- MgPd/4H-SiC(0001) Schottky junction: ML-DFT-r2SCAN interface energy 1.80 J/m²
- Si0.59375Ge0.40625/Si on In0.125Ga0.875As(001): ML-HSE06 + SOC (remark: this method failed a lab check) hole barrier from the first layer into the second 0.21 eV
- Mg/CdTe(001) Schottky junction: ML-DFT-r2SCAN interface energy -0.41 J/m²
- orthorhombic ScNi10Sn2TeAs5 (#38): ML-DFT-r2SCAN mean linear thermal expansion at 300 K 13.7 ppm/K